Task: estimate the ML-r²SCAN result for K2LiMnH6 (Pmmm).
Answer: bulk modulus B 23.1 GPa

Task: estimate the ML-r2SCAN+rVV10 result for LuFe4As2 (P321) (remark: without LO-TO splitting).
Answer: maximum zone-center phonon frequency (no LO-TO splitting) 296 cm-1

Task: estimate the ML-r2SCAN+U result for YUVO6 (C2).
Answer: effective hole mass 10.2 m_e

Task: estimate the ML-r²SCAN result for the (130) surface of LaSc3O5 (Cmcm).
Answer: vacuum work function 2.40 eV